Machine-learning estimates, not calculations

Calculations on Fm-3m KH(100) on P-43m Cu3VSe4(100) with ML-estimated r2SCAN+rVV10 yield a work of separation W_sep of 0.87 J m⁻².

With ML-estimated r2SCAN+rVV10, we obtain for trigonal Ho2O2Se (0001) deposited on rhombohedral ZnTiO3 (0001) a work of separation W_sep of 1.12 J m⁻².